ML-r2SCAN meta-GGA predicts that the (101) surface of TaNbSi2Pd2 [P212121] has a surface formation energy of 2.07 J/m^2.
ML-r2SCAN+rVV10 gives Sr3SiO(010) on a BaO(100) substrate (remark: this method failed a lab check) a separation work of 0.77 J/m^2.
ML-HSE06 with spin–orbit coupling gives the junction between Si1−xGex (x = 0.75) and Si1−xGex (x = 0.9375), pseudomorphic on GaAs(001) (remark: this method failed a lab check) a valence band offset of Si0.25Ge0.75 with respect to Si0.0625Ge0.9375 of -0.15 eV.
ML-HSE06 hybrid DFT predicts that the (111) surface of monoclinic NbCuF8 [P2/c] (from the bulk band edges) has an ionization potential of 11.33 eV.
ML-r2SCAN meta-GGA predicts that As in the Co matrix (T = 400 K) has a free energy change per solute atom on segregation from the bulk to grain boundaries of -0.61 eV.
ML-r2SCAN+rVV10 predicts that monoclinic C16H15N [P2_1] has a hole eff. mass of 7.4 mₑ.
ML-r2SCAN+rVV10 gives RuO2(100) on a BaAg5(10-10) substrate (remark: this method failed a lab check) a separation work of 2.04 J/m^2.
ML-r2SCAN+U predicts that hexagonal ZrNi2O4 [P6_3mc] has an estimated band gap E_g of 3.07 eV.
ML-r2SCAN with HSE06's shift predicts that amorphous Si73Ta14Al7Ca6 oxynitride with 28% N (remark: a learned potential made the glass; this method failed a lab check) has an estimated Tauc gap of 4.19 eV.
ML-r2SCAN meta-GGA gives the (12-32) surface of Ag7Bi2Pt6Rh2 [R-3m] a workfunction of 4.61 eV.
ML-r2SCAN+rVV10 gives LaBiTe [P4/nmm] an estimated band gap E_g of 0.00 eV.
ML-r2SCAN+rVV10 gives amorphous Ge38Sb17Se21Te24 (remark: a learned potential made the glass) a formation energy of 0.00 eV atom⁻¹.
ML-HSE06 hybrid DFT predicts that HfZrSi4O12 [C2] has an estimated band gap E_g of 6.79 eV.
ML-r2SCAN meta-GGA gives triclinic Mo3MgS4 [P-1] an isotropic average of the lattice thermal conductivity tensor at 300 K without isotopic disorder (phonon Boltzmann equation, r2SCAN meta-GGA) of 2.00 W/(m K).
ML-r2SCAN meta-GGA predicts that the ZrIr2/AlN(10-10) interface has a specific interfacial energy of 2.00 J/m^2.
ML-r2SCAN meta-GGA predicts that cubic sodium iodide (NaI) [Fm-3m] (evaluated at temperature T = 300 K) has a k_L (no isotope scattering) of 1.83 W/(m K).
ML-r2SCAN meta-GGA gives the (10-2) surface of monoclinic Sc4Se3SCl4 [Pm] an ionization potential of 6.54 eV.
ML-r2SCAN+rVV10 predicts that Ti(0001) on a ScPt(110) substrate (remark: this method failed a lab check) has a separation work of 3.54 J/m^2.
ML-r2SCAN+rVV10 with HSE06 band edges gives P63/mmc RhTe(10-10) on Fd-3m MgAl2O4(110) (remark: this method failed a lab check) an n-type barrier height of 4.04 eV.
ML-r2SCAN meta-GGA gives triclinic Sc2Se5O13 [P-1] a rigidity modulus of 26.9 GPa.
ML-r2SCAN meta-GGA predicts that melt-quenched amorphous Al11Mo62Ni19Zr8 (remark: a learned potential made the glass) has a formation energy of 0.10 eV atom⁻¹.
ML-HSE06 hybrid DFT predicts that orthorhombic Al2Be2O5 [C222_1] has a clamped-ion dielectric permittivity ε(∞) of 2.92.
an ML model of the study of a defect (r2SCAN+rVV10, against HSE06's band edges) gives H at an interstitial site (H_{i}) in tetragonal barium fluoride chloride (BaClF) [P4/nmm] (remark: further charges may be stable) a defect formation energy at mid-gap under the most favorable growth conditions of 2.07 eV.
ML-r2SCAN meta-GGA gives monoclinic In3Zn2Sc2Ge [Cm] a plasma frequency ω_p of 4.02 eV.